Estimates only: a machine-learned model predicted what each named method would give, and no value below is a calculation or measurement. Some random noise has been added.

With ML-HSE06, the E_bind for neutral defects (> 0 is attractive) for the Ru_{Si}-Mo_{i} complex in silicon is 2.0 eV.
Note on the Cl interstitial attached to a cluster of three In substituted next to a vacancy in Ge: trapping energy (energy released when the neutral cluster binds one more neutral interstitial) with ML-HSE06 is 3.12 eV.
The table lists the ML-HSE06 incremental binding energy (separate cluster and interstitial minus the combined complex, all neutral) for an extra Zn atom between lattice sites added to the Sb2V complex in diamond cubic silicon as 4.60 eV.
The Eb (isolated defects minus complex) for neutral pair from neutral constituents that ML-HSE06 assigns to a defect pair of a vacancy on the cerium sublattice and an indium substitutional on cerium (V_Ce–In_Ce) in ceria (CeO2) (Fm-3m) is -0.4 eV.
